Machine-learning estimates:

Calculations on the (210) surface of AgBr in P213 (from the bulk band edges) with ML-r2SCAN yield a valence band maximum below the vacuum level of 6.26 eV.
With ML-r2SCAN+rVV10, we obtain for the (111) face of tetragonal CaSr₃Se₄ in #123 (from the bulk band edges) a valence band maximum below the vacuum level of 4.80 eV.
Calculations on the (331) face of cubic ceria in #225 (from the bulk band edges) with ML-r2SCAN yield a valence band maximum below the vacuum level of 5.91 eV.
With ML-r2SCAN, we obtain for the (112̄1) face of hexagonal InDy₃GeS₇ in #173 (from the bulk band edges) (remark: 4f levels left out) a valence band maximum below the vacuum level of 5.59 eV.
Calculations on the (30-1) surface of SrMgSb6O16 in C2/c (from the bulk band edges) with ML-HSE06 yield a valence band maximum below the vacuum level of 7.50 eV.
With ML-HSE06, we obtain for the (100) face of tetragonal strontium zirconate in #140 (from the bulk band edges) a valence band maximum below the vacuum level of 7.06 eV.
With ML-HSE06, we obtain for the (101̄0) face of brucite-type cadmium hydroxide (from the bulk band edges) a valence band maximum below the vacuum level of 6.56 eV.
With ML-r2SCAN+rVV10, we obtain for the (010) face of monoclinic MgHgSe₂ in #8 (from the bulk band edges) a valence band maximum below the vacuum level of 5.99 eV.
With ML-HSE06, we obtain for the (010) face of triclinic Ru₂As₂O₇ in #2 (from the bulk band edges) a valence band maximum below the vacuum level of 5.93 eV.
With ML-HSE06, we obtain for the (100) face of monoclinic VScTe₂O₈ in #14 (from the bulk band edges) a valence band maximum below the vacuum level of 8.20 eV.
With ML-HSE06, we obtain for the (110) face of tetragonal cesium hydrosulfide in #87 (from the bulk band edges) a valence band maximum below the vacuum level of 5.07 eV.
Calculations on the (102) face of orthorhombic LiBiSe₂ in #62 (from the bulk band edges) with ML-r2SCAN+rVV10 yield a valence band maximum below the vacuum level of 5.42 eV.
Calculations on the (20-1) surface of Sr2Ag(PO4)2 in C2/m (from the bulk band edges) with ML-HSE06 yield a valence band maximum below the vacuum level of 6.01 eV.
Calculations on the (101) face of orthorhombic Ag₂H₂P₂O₇ in #70 (from the bulk band edges) with ML-HSE06 yield a valence band maximum below the vacuum level of 7.39 eV.
With ML-HSE06, we obtain for the (122) face of orthorhombic SnBa₃Te₄ in #25 (from the bulk band edges) a valence band maximum below the vacuum level of 4.25 eV.
Calculations on the (101̄0) face of trigonal germanium dioxide in #152 (from the bulk band edges) with ML-HSE06 yield a valence band maximum below the vacuum level of 10.64 eV.
Calculations on the (010) surface of FrCsS in Pnma (from the bulk band edges) with ML-HSE06 yield a valence band maximum below the vacuum level of 3.39 eV.
With ML-r2SCAN+rVV10, we obtain for the (100) face of monoclinic Nd₇S₆Cl₉ in #13 (from the bulk band edges) (remark: 4f levels left out) a valence band maximum below the vacuum level of 5.64 eV.
Calculations on the (110) face of monoclinic SbAsTe₃ in #12 (from the bulk band edges) with ML-r2SCAN yield a valence band maximum below the vacuum level of 4.76 eV.
With ML-r2SCAN, we obtain for the (0001) face of trigonal MgSi₅C₅ in #156 (from the bulk band edges) a valence band maximum below the vacuum level of 3.51 eV.
Calculations on the (101̄3) face of hexagonal Ge₂S₃ in #194 (from the bulk band edges) with ML-r2SCAN yield a valence band maximum below the vacuum level of 5.62 eV.
Calculations on the (101̄2) face of hexagonal vanadium monoxide in #194 (from the bulk band edges) with ML-r2SCAN yield a valence band maximum below the vacuum level of 3.19 eV.
With ML-HSE06, we obtain for the (201̄) face of monoclinic In₅Tl₃S₁₂ in #12 (from the bulk band edges) a valence band maximum below the vacuum level of 6.37 eV.
Calculations on the (110) surface of Ca4P2O in I4/mmm (from the bulk band edges) with ML-HSE06 yield a valence band maximum below the vacuum level of 2.51 eV.
Calculations on the (11-1) surface of ErMoO4Br in P-1 (from the bulk band edges) with ML-HSE06 (remark: 4f levels left out) yield a valence band maximum below the vacuum level of 7.83 eV.
Calculations on the (101) face of orthorhombic copper(I) cyanide in #59 (from the bulk band edges) with ML-r2SCAN yield a valence band maximum below the vacuum level of 5.46 eV.
With ML-r2SCAN, we obtain for the (100) face of cubic beryllium selenide in #216 (from the bulk band edges) a valence band maximum below the vacuum level of 5.86 eV.
Calculations on the (511̄) face of monoclinic RuK₂Rb₂O₄ in #12 (from the bulk band edges) with ML-r2SCAN yield a valence band maximum below the vacuum level of 2.51 eV.
Calculations on the (101) face of orthorhombic SnBaS₃ in #62 (from the bulk band edges) with ML-r2SCAN yield a valence band maximum below the vacuum level of 5.53 eV.
Calculations on the (001) surface of LiFe2F7 in P21/c (from the bulk band edges) with ML-r2SCAN+U yield a valence band maximum below the vacuum level of 10.06 eV.
With ML-r2SCAN, we obtain for the (100) surface of ZnMo2O6 in P1 (from the bulk band edges) a valence band maximum below the vacuum level of 5.97 eV.
Calculations on the (100) surface of LiBaMnS3 in P21/m (from the bulk band edges) with ML-HSE06 yield a valence band maximum below the vacuum level of 4.87 eV.